Surrogate-model predictions

{"formula": "P21212 Pd7Se4(100) on I4/mmm Ba4Sb2O(001)", "xc": "estimated r²SCAN+rVV10", "remark": "this method failed a lab check: work of separation", "work of separation [J/m²]": 1.59}